Surrogate-model predictions

At the ML-predicted r²SCAN+rVV10 level, La<sub>2</sub>Pd<sub>2</sub>O<sub>5</sub>(110) with a MgO<sub>2</sub>H<sub>2</sub>(0001) overlayer shows a W<sub>sep</sub> of 0.98 J/m^2.